Estimates for ideal, clean interfaces

Formula; Theory; Remark; Result
Pt(001) on BaO(110) (rock salt structure); ML-predicted r2SCAN+rVV10; this method failed a lab check: a work of adhesion's change between two substrates; work of interfacial separation per unit area 1.62 J m-2
rock-salt TbN(100)/chalcopyrite ZnSnSb2(110); ML-predicted r2SCAN+rVV10; -; interface separation energy 0.77 J m-2
monoclinic Cu2SiS3(010)/tetragonal Zr3GeO8(001); ML-predicted r2SCAN+rVV10; -; interface separation energy 0.92 J m-2
fcc Rh(110)/tetragonal Ba2SnO4(001); ML-predicted r2SCAN+rVV10; this method failed a lab check: work of separation; interface separation energy 1.02 J m-2
tetragonal CrO2(100)/orthorhombic Sr3P4(110); ML-predicted r2SCAN+rVV10; this method failed a lab check: work of separation; interface separation energy 1.52 J m-2
cubic CeO2(110)/rhombohedral RbSmO2(10-14); ML-predicted r2SCAN+rVV10; -; interface separation energy 1.22 J m-2
P63/mcm Hf5Ge3(10-10) on Fd-3m NdPt2(110); ML-predicted r2SCAN+rVV10; -; interface separation energy 4.32 J m-2
tetragonal Hf3Ge2(100)/β-Lu2Si2O7(110); ML-predicted r2SCAN+rVV10; this method failed a lab check: work of separation; interface separation energy 1.62 J m-2
tetragonal Nb3B2(100)/tetragonal PbClF(001); ML-predicted r2SCAN+rVV10; this method failed a lab check: work of separation; interface separation energy 1.43 J m-2
rhombohedral CuRhO2(01-12)/cubic CdS(110); ML-predicted r2SCAN+rVV10; -; interface separation energy 1.36 J m-2
bcc Nb(110)/orthorhombic SrSnO3(001); ML-predicted r2SCAN+rVV10; this method failed a lab check: work of separation; interface separation energy 3.89 J m-2
fcc Pb(110)/hexagonal WC(10-10); ML-predicted r2SCAN+rVV10; -; interface separation energy 1.62 J m-2
monoclinic Ag2SiS3(001)/orthorhombic Na2PtO2(010); ML-predicted r2SCAN+rVV10; -; interface separation energy 0.68 J m-2
rhombohedral La4Ti3O12(0001)/trigonal SrMg2Sb2(0001); ML-predicted r2SCAN+rVV10; -; interface separation energy 0.94 J m-2
tetragonal Cu2WS4(001)/zinc-blende AlSb(100); ML-predicted r2SCAN+rVV10; -; interface separation energy 0.35 J m-2
fcc Al(100)/L12 CuAu3(110); ML-predicted r2SCAN+rVV10; -; interface separation energy 2.91 J m-2